Estimates for ideal, clean interfaces

Within estimated r2SCAN+rVV10, bcc Na(100) on orthorhombic ZrGe2(010) is found to have a work of separation of 1.36 J/m².
Within estimated r2SCAN+rVV10, Pm-3m CuAu3(100) on Pbca PdSe2(001) (remark: this method failed a lab check: work of separation) is found to have a work of separation of 1.5 J/m².
orthorhombic CaTiO3(001) on cubic AlP(110) was studied in estimated r2SCAN+rVV10, where its work of separation equals 1.74 J/m².
tetragonal Ir3Si(110) on mullite-type Bi2Al4O9(001) was studied in estimated r2SCAN+rVV10 (remark: this method failed a lab check: work of separation), where its work of separation equals 1.42 J/m².
Within estimated r2SCAN+rVV10, orthorhombic Cu2SnTe3(101) on rhombohedral Th3N4(0001) (remark: this method failed a lab check: work of separation) is found to have a work of separation of 0.88 J/m².
rhombohedral Y2C(10-14) on triclinic HfZrO4(001) [baddeleyite (001)] was studied in estimated r2SCAN+rVV10 (remark: this method failed a lab check: work of separation), where its work of separation equals 2.57 J/m².
I-42m Cu2CdSnTe4(101) on I41/amd YPO4(100) was studied in estimated r2SCAN+rVV10, where its work of separation equals 0.38 J/m².
Within estimated r2SCAN+rVV10, rutile RuO2(100) on orthorhombic Y3Ge4(001) is found to have a work of separation of 3.12 J/m².